Task: estimate the ML-r²SCAN result for W2CrZn [Immm].
Answer: cohesive energy including spin-orbit coupling 4.8 eV per atom

Q: What does ML-r²SCAN give for Ta3V3P4 [Amm2]?
A: The cohesive energy including spin-orbit coupling is 5.9 eV per atom.

Q: What does ML-r²SCAN give for Sc3Ru [R-3c]?
A: The cohesive energy including spin-orbit coupling is 4.9 eV per atom.

Q: What does ML-r²SCAN give for TiNiCu [Pnma]?
A: The cohesive energy including spin-orbit coupling is 4.7 eV per atom.

Q: What does ML-r²SCAN give for LiPt₃O₄ [Pm3̄n, No. 223]?
A: The cohesive energy including spin-orbit coupling is 4.4 eV per atom.

Task: estimate the ML-r²SCAN result for Sc4IrZnGa2 [R-3m].
Answer: cohesive energy including spin-orbit coupling 4.4 eV per atom

Q: What does ML-r²SCAN give for La₂Ag₃PdPt₄ [P4̄m2, No. 115]?
A: The cohesive energy including spin-orbit coupling is 4.7 eV per atom.

Task: estimate the ML-r²SCAN result for Cs₂PbTa₆F₁₈ [R3̄, No. 148].
Answer: cohesive energy including spin-orbit coupling 5.4 eV per atom

Q: What does ML-r²SCAN give for La₆Zn₁₂Ni₁₅Pt₅ [Fmmm, No. 69]?
A: The cohesive energy including spin-orbit coupling is 4.0 eV per atom.

Task: estimate the ML-r²SCAN result for La₄Al₅PdPt₅ [Ibam, No. 72].
Answer: cohesive energy including spin-orbit coupling 5.4 eV per atom

Q: What does ML-r²SCAN give for In3Ga3Te17Pt3Pb8 [R-3m]?
A: The cohesive energy including spin-orbit coupling is 2.8 eV per atom.

Q: What does ML-r²SCAN give for Hf₄RhGa [P4/nbm, No. 125]?
A: The cohesive energy including spin-orbit coupling is 5.8 eV per atom.

Q: What does ML-r²SCAN give for ordered HfTiSn₀.₅Ge₀.₅C [P1, No. 1]?
A: The cohesive energy including spin-orbit coupling is 6.3 eV per atom.

Q: What does ML-r²SCAN give for Zr2PtAu [P-1]?
A: The cohesive energy including spin-orbit coupling is 5.9 eV per atom.

Task: estimate the ML-r²SCAN result for HfTi₄Mo₁₀Au₄ [C2/m, No. 12].
Answer: cohesive energy including spin-orbit coupling 5.2 eV per atom

Task: estimate the ML-r²SCAN result for BaMgAgSn3Pd4 [P-4m2].
Answer: cohesive energy including spin-orbit coupling 3.8 eV per atom